These calculated values have been blurred a little, so none is exact.

Q: What is the approximate hybrid DFT (HSE06) E_b for neutral pair from neutral constituents (isolated defects minus complex) for a defect pair of a selenium atom occupying an arsenic lattice site and an oxygen atom occupying an arsenic lattice site in GaAs (remark: the host may rearrange around O_As–Se_As(0))? A: about 1.81 eV.
Approximate hybrid DFT (HSE06) puts the E(solute in Ge) − E(solute in Si0.25Ge0.75) for Te in place of Ge or Si at the interface of Ge on Si0.25Ge0.75(001) (1.59×10¹⁴ per cm²) (remark: the alloy is an ordered stand-in) at 0.0 eV.
The short answer is that the approximate hybrid DFT (HSE06) E_b for (Si_Al-v_O)^•• from Si_Al^• + v_O^• (isolated defects minus complex) for a defect pair of an oxygen vacancy defect and a silicon atom occupying an aluminum lattice site in α-Al2O3 (remark: Si_Al–v_O can rearrange into a lower defect) is 0.06 eV.
With approximate hybrid DFT (HSE06), the segregation energy from bulk GaN for oxygen occupying the nitrogen site at the boundary between the In0.25Ga0.75N layer and the underlying GaN(0001) (2.85×10¹⁴ per cm²) is about -0.5 eV.
Estimated valence band discontinuity ΔE_v (positive if higher in Ag2BaGeS4) for Ag2BaGeS4(001) (I-42m) deposited on CsPbF3(100) (Pm-3m) (approximate r²SCAN+rVV10 with HSE06 band edges): about 1.19 eV.
